Estimates for ideal, clean interfaces

When β-Mn-type Mo<sub>3</sub>Al<sub>2</sub>C(100) on CrB-type TaB(010) is calculated with estimated r2SCAN+rVV10, the ideal work of separation is 5.46 J/m².